Surrogate-model predictions

* cubic LaZn(110)/hexagonal Hf(10-10): ML-predicted r2SCAN+rVV10 separation work 2.7 J/m2
* cubic LaSn3(100)/orthorhombic BaI2(100): ML-predicted r2SCAN+rVV10 (remark: this method failed a lab check: work of separation) separation work 0.6 J/m2
* CrB-type TaB(001)/CrB-type NiB(010): ML-predicted r2SCAN+rVV10 separation work 4.1 J/m2
* antifluorite Rh2P(111)/cubic TlBr(110): ML-predicted r2SCAN+rVV10 (remark: this method failed a lab check: work of separation) separation work 0.9 J/m2
* hexagonal CaIn2P2(0001)/rhombohedral La4Ti3O12(01-12): ML-predicted r2SCAN+rVV10 separation work 0.9 J/m2
* cubic ScPt3(110)/B20 PdGa(110): ML-predicted r2SCAN+rVV10 separation work 4.1 J/m2
* P6/mmm NdGa2(10-12) on Cmcm ZrSi2(001): ML-predicted r2SCAN+rVV10 separation work 2.1 J/m2
* hexagonal WS2(0001)/sulvanite-type Cu3VSe4(110): ML-predicted r2SCAN+rVV10 separation work 0.4 J/m2
* zircon-structured YVO4(100)–Al3Sc(111) interface: ML-predicted r2SCAN+rVV10 (remark: this method failed a lab check: a work of adhesion's change between two substrates) ideal work of separation (W_sep) 1.1 J/m2
* orthorhombic SrNbO3(010)/cubic InP(100): ML-predicted r2SCAN+rVV10 (remark: this method failed a lab check: work of separation) separation work 1.7 J/m2
* R-3m RbHoSe2(10-14) on Pna21 MgGeN2(010): ML-predicted r2SCAN+rVV10 separation work 0.8 J/m2
* hexagonal Zr5Si3(10-10)/hexagonal Zn(0001): ML-predicted r2SCAN+rVV10 separation work 2.9 J/m2
* orthorhombic PdSi(101)/tetragonal Ba3TiS5(001): ML-predicted r2SCAN+rVV10 (remark: this method failed a lab check: work of separation) separation work 0.9 J/m2
* Pm-3m SrTl(110) on P63/mcm Hf5Ge3(10-10): ML-predicted r2SCAN+rVV10 separation work 2.3 J/m2
* rhombohedral Ti5Al2C3(0001)/tetragonal ZrAl3(101): ML-predicted r2SCAN+rVV10 separation work 3.5 J/m2
* half-Heusler LiAlGe(110)/half-Heusler ZrCoBi(110): ML-predicted r2SCAN+rVV10 separation work 2.3 J/m2
* hexagonal Zr5Al3C(10-10)/AlB2-type YSi2(10-10): ML-predicted r2SCAN+rVV10 separation work 2.9 J/m2
* cubic YP(100)/β-W(110): ML-predicted r2SCAN+rVV10 separation work 2.7 J/m2
* Cmcm HfSi2(001) on Pnma PtGe(001): ML-predicted r2SCAN+rVV10 separation work 2.2 J/m2
* TaN-terminated TaN(10−11) (tungsten carbide type)–In(101) interface: ML-predicted r2SCAN+rVV10 (remark: this method has passed no lab check, and failed one on pairs that react) ideal work of separation (W_sep) 2.1 J/m2
* Al-terminated 211 MAX-structured V2AlC(0001)–Pt(001) interface: ML-predicted r2SCAN+rVV10 (remark: this method has passed no lab check, and failed one on pairs that react) ideal work of separation (W_sep) 5.4 J/m2
* Cmce CoGe2(110) on Im-3m Na(110): ML-predicted r2SCAN+rVV10 separation work 1.4 J/m2
* Td-TaIrTe4(001)/wurtzite-stannite Cu2MgSiSe4(010): ML-predicted r2SCAN+rVV10 (remark: this method failed a lab check: work of separation) separation work 0.4 J/m2
* cubic RuAl(111)/cubic ZrIr3(111): ML-predicted r2SCAN+rVV10 separation work 4.5 J/m2